crystal, symmetry, functional, estimated band-gap energy [eV]
Mg4Ir2GeSi, #187, ML-r2SCAN, 0.00
Ca2ThIr2, I4/mmm, ML-r2SCAN, 0.00